Within ML-r²SCAN, B3NbW in Cmcm, No. 63 is found to have a cohesive energy of 7.21 eV/atom.
Within ML-r²SCAN, Ag4Ba2SnZn3 in P-4m2, No. 115 is found to have a cohesive energy of 2.54 eV/atom.